Properties predicted by machine learning for materials that may not exist (not calculations)

Calculations on Zr6Al4Si2O7 [Cmcm] with ML-DFT-r2SCAN yield an E_f of -2.26 eV atom⁻¹. Calculations on CrSeI [Pmmn] with ML-r2SCAN+rVV10 yield an estimated bandgap of 0.40 eV. Calculations on Mg3Mo2O9 [R-3c] with ML-r2SCAN+U yield an electronic part of the relative permittivity (ε_el) of 3.20. Calculations on Rh in Cu at 700 K with ML-DFT-r2SCAN yield a grain-boundary segregation free energy ΔG_seg of -0.13 eV.